Estimated by a model fitted to DFT

3C-SiC, In_C-V_C complex by ML-predicted HSE06 (remark: shallow levels aren't counted) -> thermodynamic charge transition level (+1/0) from the valence band 1.9 eV
Mo (space group Im-3m), nitrogen migration by the vacancy mechanism, bcc, on Mo's site, paired with a vacancy of Mo by ML-r2SCAN -> energy barrier for diffusion (excluding formation) 1.37 eV
zinc-blende InP (space group F-43m), complex of F at a P site and interstitial Cr by ML-HSE06 -> binding energy of the pair in charge state 0 0.99 eV
SiGe, ordered as zinc blende (the real alloy is random), one C atom in an interstitial position and substitutional As on the Ge site on neighbouring sites by surrogate HSE06 -> charge-conserving binding energy for As_Ge(+1) + C_i(-1) → As_Ge–C_i(0) 0.67 eV
diamond cubic Si (space group Fd-3m), Fe atom at an interstitial site beside As on the Si site by surrogate HSE06 -> fixed-charge binding energy for As_Si(+1) + Fe_i(0) → As_Si–Fe_i(+1) -0.01 eV
rutile GeO2, one Hf atom in place of a host Ge atom immediately neighbouring B at a site normally held by Ge by ML-predicted HSE06 (remark: shallow levels aren't counted) -> transition level for 0/-1 relative to the VBM 0.69 eV
α-GaN, Be on the Ga sublattice adjacent to Y on the Ga sublattice by ML-HSE06 (remark: shallow levels aren't counted) -> transition level for 0/-1 relative to the VBM 0.57 eV
bixbyite In2O3, P_O-Zn_In complex by surrogate HSE06 -> binding energy of the neutral pair 2.64 eV
rock-salt MgO, P in place of one O atom next to an extra, interstitial Cr atom by ML-predicted HSE06 (remark: shallow levels aren't counted) -> thermodynamic charge transition level (+1/0) from the valence band 4.04 eV
HfZrO4 (space group Pc), complex of Ge in place of one Zr atom and Ti in place of one Hf atom, an ordered alloy by ML-HSE06 -> binding energy evaluated at mid-gap 0.23 eV
β-Si3N4 (space group P63/m), nearest-neighbor pair of a silicon interstitial and barium substituting for silicon by estimated HSE06 (remark: shallow levels aren't counted) -> +1/0 ionization level above the VBM 1.31 eV
rutile TiO2, Be_Ti substitution next to Y replacing a Ti atom by ML-HSE06 -> energy gain upon Be_Ti(+1) + Y_Ti(-1) → Be_Ti–Y_Ti(0) 0.88 eV
B4 ZnO, 1NN complex of one N atom in place of a host O atom with substitutional Be on the Zn site by estimated HSE06 (remark: shallow levels aren't counted) -> 0/-1 level, VBM-referenced 1.65 eV
HfSiO4 (space group I41/amd), S on O's site next to Si on Hf's site by ML-predicted HSE06 (remark: shallow levels aren't counted) -> transition level above valence band (+2/0) 1.98 eV
zinc-blende GaAs, Te at an As site beside Br in place of one As atom by estimated HSE06 -> binding energy with the Fermi level at the valence band's top -0.53 eV
α-Al2O3 (space group R-3c), Sb_Al substitutional defect adjacent to the Sn-on-Al substitution by surrogate HSE06 -> binding energy (positive if they attract) (between neutral defects) 0.48 eV